Surrogate-model predictions

When Sc incorporated on the Ge sublattice complexed with Te incorporated on the O sublattice (Sc_Ge–Te_O) in rutile GeO₂ is calculated with surrogate HSE06, the binding energy (positive if they attract) (Sc_Ge(-1) + Te_O(0) → Sc_Ge–Te_O(-1)) is 0.18 eV.

When Hf incorporated on the Y sublattice complexed with K in an interstitial position (Hf_Y–Kᵢ) in cubic O₃Y₂ is calculated with ML-HSE06, the binding energy (positive if they attract) (Hf_Y(+1) + K_i(+1) → Hf_Y–K_i(+2)) is -0.07 eV.

When Mo incorporated on the In sublattice complexed with Cr in an interstitial position (Mo_In–Crᵢ) in c-In₂O₃ is calculated with surrogate HSE06, the binding energy (positive if they attract) (Mo_In(+1) + Cr_i(+1) → Mo_In–Cr_i(+2)) is 0.34 eV.

When Fe in an interstitial position complexed with H in an interstitial position (Feᵢ–Hᵢ) in alpha-Ge is calculated with estimated HSE06, the binding energy (positive if they attract) (Fe_i(+1) + H_i(-1) → Fe_i–H_i(0)) is 1.2 eV.

We ran surrogate HSE06 on C incorporated on the O sublattice complexed with I incorporated on the O sublattice (C_O–I_O) in monoclinic HfO₂ [P2₁/c] and found that its binding energy (positive if they attract) (between neutral defects) is 3.55 eV.

When Be incorporated on the Ga sublattice complexed with Y incorporated on the Ga sublattice (Be_Ga–Y_Ga) in hexagonal GaN is calculated with ML-predicted HSE06, the binding energy (positive if they attract) (between neutral defects) is 0.36 eV.

When Ti incorporated on the Si sublattice complexed with vanadium in an interstitial position in beta-N₄Si₃ [P6₃/m] is calculated with surrogate HSE06, the binding energy (positive if they attract) (Ti_Si(-1) + vanadium_i(-1) → Ti_Si–vanadium_i(-2)) is 0.83 eV.

When Sc incorporated on the Hf sublattice complexed with Li in an interstitial position (Sc_Hf–Liᵢ) in hafnium zirconium oxide (HfZrO₄) [Pc] (an ordered alloy) is calculated with ML-HSE06, the binding energy (positive if they attract) (Sc_Hf(0) + Li_i(+1) → Sc_Hf–Li_i(+1)) is 0.24 eV.

We ran ML-HSE06 on N incorporated on the O sublattice complexed with Sc incorporated on the Si sublattice (N_O–Sc_Si) in α-quartz O₂Si [P3₂21] and found that its binding energy (positive if they attract) (Fermi level at mid-gap) is -0.28 eV.

When Lu incorporated on the Ga sublattice complexed with Sn incorporated on the Ga sublattice (Lu_Ga–Sn_Ga) in beta-Ga₂O₃ is calculated with ML-estimated HSE06, the binding energy (positive if they attract) (Lu_Ga(0) + Sn_Ga(+1) → Lu_Ga–Sn_Ga(+1)) is -0.04 eV.

We ran ML-estimated HSE06 on Ti incorporated on the Si sublattice complexed with a native C interstitial (Ti_Si–Cᵢ) in 4H-CSi and found that its binding energy (positive if they attract) (Ti_Si(0) + C_i(-1) → Ti_Si–C_i(-1)) is 1.48 eV.

When an O monovacancy complexed with Li in an interstitial position (V_O–Liᵢ) in wurtzite OZn is calculated with ML-predicted HSE06, the binding energy (positive if they attract) (between neutral defects) is 0.1 eV.

We ran ML-HSE06 on interstitial Fe next to interstitial H in hexagonal La2O3 [P-3m1] and found that its binding energy (positive if they attract) (Fermi level at mid-gap) is 0 eV.

When a vacancy complexed with Co in an interstitial position (V_Si–Coᵢ) in diamond cubic Si is calculated with ML-predicted HSE06, the binding energy (positive if they attract) (v_Si(-1) + Co_i(+1) → v_Si–Co_i(0)) is 1.73 eV.

When As incorporated on the Sr sublattice complexed with B incorporated on the Sr sublattice (As_Sr–B_Sr) in antiferrodistortive O₃SrTi is calculated with ML-estimated HSE06, the binding energy (positive if they attract) (As_Sr(+1) + B_Sr(+1) → As_Sr–B_Sr(+2)) is 0.61 eV.

When As incorporated on the Ga sublattice complexed with Be in an interstitial position (As_Ga–Beᵢ) in indium gallium zinc oxide (InGaZnO₄) [P2/m] (an ordered alloy) is calculated with ML-estimated HSE06, the binding energy (positive if they attract) (As_Ga(+2) + Be_i(+2) → As_Ga–Be_i(+4)) is -1.29 eV.